Surrogate-model predictions

compound & theory & remark & work of interfacial separation [J m⁻²] \\
\hline
tetragonal V5Si3 (110)/cubic RuSi (110) interface & ML-r²SCAN+rVV10 & this method failed a lab check: work of separation & 4.42 \\
tetragonal BaNb7O9 (001)/tetragonal LaOF (001) interface & ML-r²SCAN+rVV10 & this method failed a lab check: work of separation & 1.46 \\
orthorhombic WP2 (111)/cubic YbHg (111) interface & ML-r²SCAN+rVV10 & - & 2.32 \\
rhombohedral Ba3V2O8 (01-12)/tetragonal CuAlSe2 (110) interface & ML-r²SCAN+rVV10 & - & 0.81 \\
P63/mmc Tc(10-11) on P42/mnm MoO2(101) & ML-r²SCAN+rVV10 & - & 3.36 \\
cubic Al (111)/orthorhombic YGe (001) interface & ML-r²SCAN+rVV10 & - & 1.62 \\
hexagonal ZrB2 (10-11)/cubic InSb (111)A interface & ML-r²SCAN+rVV10 & this method failed a lab check: work of separation & 1.72 \\
orthorhombic BaPd (010)/tetragonal CuAu (101) interface & ML-r²SCAN+rVV10 & - & 1.69 \\